Compound; Theory; Remark; Predicted E_Tauc [eV]
a-Bi₀.₄₈Zr₀.₃₇Nb₀.₁₅Ox; ML-r2SCAN with HSE06's shift; "a learned potential made the glass; this method failed a lab check"; 3.65
a-Hf₀.₅₂Nb₀.₂₆Ga₀.₂₂Ox; ML-r2SCAN with HSE06's shift; "a learned potential made the glass; this method failed a lab check"; 4.39
a-Te₀.₅₆Se₀.₃₇Ga₀.₀₇; ML-r2SCAN with HSE06's shift; "a learned potential made the glass; this method failed a lab check"; 0.65
amorphous Nb68Zr19Si13 oxide; ML-r2SCAN with HSE06's shift; "a learned potential made the glass; this method failed a lab check"; 4.28
a-LaBiOx (La:Bi = 52:48); ML-r2SCAN with HSE06's shift; "a learned potential made the glass; this method failed a lab check"; 3.28
a-Si₀.₄₂B₀.₃₂Al₀.₁₆Ge₀.₁Ox; ML-r2SCAN with HSE06's shift; "a learned potential made the glass; this method failed a lab check"; 6.20
a-Zr₀.₇₂La₀.₁₅Hf₀.₁₃Ox; ML-r2SCAN with HSE06's shift; "a learned potential made the glass; this method failed a lab check"; 5.17
amorphous Si37P35Ga21Ba7 oxide; ML-r2SCAN with HSE06's shift; "a learned potential made the glass; this method failed a lab check"; 6.21
a-Ge₀.₅₄Te₀.₂₈Se₀.₁₈; ML-r2SCAN with HSE06's shift; "a learned potential made the glass; this method failed a lab check"; 0.44
amorphous aluminum tantalum oxynitride (Al₀.₅₉Ta₀.₄₁O₀.₉₇₅N₀.₆₂₃); ML-r2SCAN with HSE06's shift; "a learned potential made the glass; this method failed a lab check"; 3.67
amorphous titanium silicon tantalum oxynitride (Ti₀.₄₅Si₀.₃₁Ta₀.₂₄O₀.₄₁₉N₁.₁₃₄); ML-r2SCAN with HSE06's shift; "a learned potential made the glass; this method failed a lab check"; 3.02
amorphous Fe69Al22P9 oxide; ML-r2SCAN with HSE06's shift; "a learned potential made the glass; this method failed a lab check"; 4.06